Predictions of a model fitted to DFT for real and hypothetical materials (not calculations).

Calculations on the CdZnTe2(100) [P-4m2] [zincblende (110)]/AgInSe2(101) [I-42d] interface with ML-r²SCAN+rVV10 with HSE06 band edges yield an electron barrier from AgInSe2 into CdZnTe2 of 1.0 eV.